formula; space group; case; theory; remark; result
Y₂AlGaAu₄O₁₂; C2/c, no. 15; -; ML-HSEsol; -; predicted band gap 3.1 eV
As₃₅S₃₃Ga₂₆Se₆ glass; -; -; an ML model of a learned potential; -; density 3.9 g/cm³
a-HfO₂ with a Mg₃Ti overlayer; -; -; ML-r2SCAN meta-GGA; a learned potential made the glass; unrelaxed work of separation 2.0 J/m²
GeS₂; P6₃/mmc, no. 194; aluminum dopant on a germanium site, at the chemical potential limit most favorable to the defect; ML-r²SCAN+rVV10 with HSE06 band edges; further charges may be stable; formation energy with Fermi level in mid gap 0.5 eV